ML-hybrid DFT (HSE06) predicts that the (11-1) surface of Ca1 S1 in No. 12 (from the bulk band edges) has an E_vac − E_VBM of 5.28 eV.

ML-hybrid DFT (HSE06) predicts that the (110) surface of In1 Rh1 Ti1 V1 in No. 216 (from the bulk band edges) has an E_vac − E_VBM of 4.44 eV.